Surrogate-model predictions

TaS3(10-1) [P21/m] with a Nb3B4(001) [Immm] overlayer was studied in estimated r²SCAN+rVV10, where its interface separation energy equals 2.61 J/m^2.

LaInO3(110) [Pnma] with a BaZnO2(0001) [P3121] overlayer was studied in estimated r²SCAN+rVV10, where its interface separation energy equals 2.03 J/m^2.

KI(110) [Fm-3m] with a Pd2Si(10-10) [P-62m] overlayer was studied in estimated r²SCAN+rVV10 (remark: this method failed a lab check: work of separation), where its interface separation energy equals 0.6 J/m^2.

I41/amd YSi2(103) on R-3m Bi3Se4(0001) was studied in estimated r²SCAN+rVV10, where its interface separation energy equals 0.71 J/m^2.